Estimates for ideal, clean interfaces

Compound; Functional; Remark; Result
perovskite Ti₃AlN(110) with a cubic RhSi(110) overlayer; ML-predicted r2SCAN+rVV10; -; separation work 4.4 J m-2
M-LiTa₃O₈(110) with a γ-Sr₂GeSe₄(010) overlayer; ML-predicted r2SCAN+rVV10; -; separation work 0.6 J m-2
Cu₃Au(111) on top of Ti-terminated Ti₂AlC(0001); ML-predicted r2SCAN+rVV10; this method has passed no lab check, and failed one on pairs that react; ideal work of separation (W_sep) 4.1 J m-2
K(110) on SrO(001) (rock salt structure); ML-predicted r2SCAN+rVV10; this method failed a lab check: a work of adhesion's change between two substrates; ideal work of separation (W_sep) 0.3 J m-2